Values estimated by a neural network for possibly hypothetical materials (not calculations).

With ML-HSE06+SOC, we obtain for the In$_{x}$Al$_{1-x}$P (x = 0.875)/InAs$_{1-x}$P$_{x}$ (x = 0.75) heterojunction (substrate: GaAs(001)) (remark: this method failed a lab check) a CBO (InAs$_{0.25}$P$_{0.75}$ − In$_{0.875}$Al$_{0.125}$P) of -0.3 eV.
Calculations on a neutral barium vacancy (VBa) in Ba$_{2}$SiO$_{4}$ in #14 (Ba-rich growth conditions) with ML-r²SCAN yield a formation energy E$_{f}$ of 9.2 eV.
With ML-r²SCAN, we obtain for P at infinite dilution in Au in #225 an enthalpy of solution from the pure element of 1.4 eV.
Calculations on SrMo6Se8 in R-3 with ML-r²SCAN yield an unscreened plasma frequency of 1.2 eV.